Surrogate-model predictions for known or invented materials

We ran ML-hybrid DFT (HSE06) on magnesium at the aluminum position in AgAl₃As₂Se₂ in P-4m2, No. 115 (remark: further charges may be stable) and found that its E_CBM - E(0/−) is 1.94 eV.